tetragonal AgAlSe2 (silver aluminium diselenide) (space group I-42d, tetragonal), substitutional Mg on the Al site (Mg(Al))
functional: ML-hybrid DFT (HSE06)
remark: further charges may be stable
trap level E_t − E_v (0/−): 0.11 eV

trigonal FrMnAtO6 (space group P312, trigonal), substitutional C on the O site (C(O))
functional: ML-r2SCAN with HSE06 band edges
remark: further charges may be stable
trap level E_t − E_v (0/−): 2.41 eV

Mg2SnGeN4 (space group Pmn21), Co on Sn's site
functional: ML-r2SCAN with HSE06 band edges
remark: further charges may be stable
trap level E_t − E_v (0/−): 1.70 eV

orthorhombic Na2GeSiS4 (space group Pmn2_1, orthorhombic), substitutional Ir on the S site (Ir(S))
functional: ML-r2SCAN+rVV10 with HSE06 band edges
remark: further charges may be stable
trap level E_t − E_v (0/−): 1.41 eV

cubic Zn4P6N12S (space group I-43m, cubic), substitutional C on the N site (C(N))
functional: ML-r2SCAN with HSE06 band edges
remark: further charges may be stable
trap level E_t − E_v (0/−): 2.51 eV

cubic indium gallium arsenide In3GaAs4 (space group P-43m, cubic), substitutional Mn on the In site (Mn(In))
functional: ML-hybrid DFT (HSE06)
remark: further charges may be stable
trap level E_t − E_v (0/−): 0.10 eV

hexagonal thallium gallium oxide TlGaO3 (space group P6_3/mmc, hexagonal), vacant Ga site (Va(Ga))
functional: ML-hybrid DFT (HSE06)
remark: further charges may be stable
trap level E_t − E_v (0/−): 1.46 eV

orthorhombic strontium arsenide SrAs (space group Immm, orthorhombic), As interstitial (As(i))
functional: ML-hybrid DFT (HSE06)
remark: further charges may be stable
trap level E_t − E_v (0/−): 0.30 eV

hexagonal InP (indium monophosphide) (space group P6_3mc, hexagonal), substitutional Ge on the P site (Ge(P))
functional: ML-r2SCAN+rVV10 with HSE06 band edges
remark: further charges may be stable
trap level E_t − E_v (0/−): 0.20 eV

monoclinic C7H5N4Tl (space group C2/c, monoclinic), antisite Tl on the C sublattice (Tl(C))
functional: ML-hybrid DFT (HSE06)
remark: further charges may be stable
trap level E_t − E_v (0/−): 2.46 eV

orthorhombic barium aluminum oxide BaAl4O7 (space group Pnma, orthorhombic), substitutional Mg on the Al site (Mg(Al))
functional: ML-r2SCAN with HSE06 band edges
remark: further charges may be stable
trap level E_t − E_v (0/−): 1.69 eV

monoclinic LaAs2 (lanthanum diarsenide) (space group P2_1/c, monoclinic), substitutional C on the As site (C(As))
functional: ML-hybrid DFT (HSE06)
remark: further charges may be stable
trap level E_t − E_v (0/−): 0.18 eV

monoclinic CaSiO3 (monocalcium silicate) (space group P2_1/c, monoclinic), substitutional N on the O site (N(O))
functional: ML-hybrid DFT (HSE06)
remark: further charges may be stable
trap level E_t − E_v (0/−): 2.76 eV

tetragonal magnesium cadmium selenide MgCd3Se4 (space group P4/n, tetragonal), antisite Se on the Cd sublattice (Se(Cd))
functional: ML-r2SCAN+rVV10 with HSE06 band edges
remark: further charges may be stable
trap level E_t − E_v (0/−): 1.74 eV

orthorhombic B2O3 (diboron trioxide) (space group Fdd2, orthorhombic), vacant B site (Va(B))
functional: ML-r2SCAN with HSE06 band edges
remark: further charges may be stable
trap level E_t − E_v (0/−): 2.91 eV

rhombohedral Ca3WO6 (tricalcium tungstate) (space group R-3, rhombohedral), substitutional N on the O site (N(O))
functional: ML-r2SCAN with HSE06 band edges
remark: further charges may be stable
trap level E_t − E_v (0/−): 1.94 eV

monoclinic TeO2 (tellurium(IV) oxide) (space group C2/c, monoclinic), substitutional C on the Te site (C(Te))
functional: ML-r2SCAN+rVV10 with HSE06 band edges
remark: further charges may be stable
trap level E_t − E_v (0/−): 1.91 eV

orthorhombic Ga5As3Se3 (space group Pmm2, orthorhombic), vacant Se site (Va(Se))
functional: ML-hybrid DFT (HSE06)
remark: further charges may be stable
trap level E_t − E_v (0/−): 1.01 eV

In2Mo3O12 (space group Pbcn), Mo on In's site
functional: ML-r2SCAN with HSE06 band edges
remark: further charges may be stable
trap level E_t − E_v (0/−): 4.91 eV

K3LuAs2 (space group Ibam), C on K's site
functional: ML-r2SCAN+rVV10 with HSE06 band edges
remark: further charges may be stable
trap level E_t − E_v (0/−): 1.13 eV

cubic Ba6Tl6GeIr2Se15 (space group P-43m, cubic), substitutional Pd on the Ba site (Pd(Ba))
functional: ML-r2SCAN+rVV10 with HSE06 band edges
remark: further charges may be stable
trap level E_t − E_v (0/−): 0.50 eV

orthorhombic Ge4Se9 (space group Pca2_1, orthorhombic), substitutional N on the Se site (N(Se))
functional: ML-r2SCAN+rVV10 with HSE06 band edges
remark: further charges may be stable
trap level E_t − E_v (0/−): 1.03 eV

monoclinic KPO3 (potassium metaphosphate) (space group P2_1/c, monoclinic), substitutional N on the O site (N(O))
functional: ML-r2SCAN with HSE06 band edges
remark: further charges may be stable
trap level E_t − E_v (0/−): 2.71 eV

monoclinic Zn2MoO4(TeO3) (space group P2_1, monoclinic), substitutional Al on the Zn site (Al(Zn))
functional: ML-DD-RSH-CAM
remark: further charges may be stable
trap level E_t − E_v (0/−): 5.60 eV